A fitted model's guesses (not simulated directly):

Crystal	Symmetry	Theory	ρ(300 K) [μΩ·cm]
CuPt4Pd4	#139	ML-r2SCAN	11